Task: estimate the ML-r²SCAN result for CoGa7 in No. 225.
Answer: CIELAB lightness L* 89.6

Q: What does ML-r²SCAN give for BaPd2P3 in No. 14?
A: The CIELAB lightness L* is 70.8.

Task: estimate the ML-r²SCAN result for Ir3Bi2Si2 in No. 166.
Answer: CIELAB lightness L* 76.7

Task: estimate the ML-r²SCAN result for Pd4Sc3As in Pm.
Answer: CIELAB lightness L* 74.9

Q: What does ML-r²SCAN give for IrAuZn in No. 129?
A: The CIELAB lightness L* is 84.1.

Task: estimate the ML-r²SCAN result for Rh3IrAg4 in No. 187.
Answer: CIELAB lightness L* 86.5

Task: estimate the ML-r²SCAN result for ZnSr2Ga2 in No. 36.
Answer: CIELAB lightness L* 77.3

Task: estimate the ML-r²SCAN result for CaIn2 in No. 227.
Answer: CIELAB lightness L* 84.2

Task: estimate the ML-r²SCAN result for LaPd4CuSn2 in No. 166.
Answer: CIELAB lightness L* 77.1

Q: What does ML-r²SCAN give for ScFeCu2 in Fm-3m?
A: The CIELAB lightness L* is 78.3.

Q: What does ML-r²SCAN give for FYPd4 in No. 51?
A: The CIELAB lightness L* is 76.2.

Task: estimate the ML-r²SCAN result for GeNi4Al3 in P4/mmm.
Answer: CIELAB lightness L* 72.1

Task: estimate the ML-r²SCAN result for La3TiIn5Ga15 in No. 8.
Answer: CIELAB lightness L* 86.4

Task: estimate the ML-r²SCAN result for CaAu4In2Al in No. 166.
Answer: CIELAB lightness L* 88.4

Task: estimate the ML-r²SCAN result for Ti4VIr5 in No. 123.
Answer: CIELAB lightness L* 79.9

Q: What does ML-r²SCAN give for Ca2CdPdN in No. 123?
A: The CIELAB lightness L* is 75.9.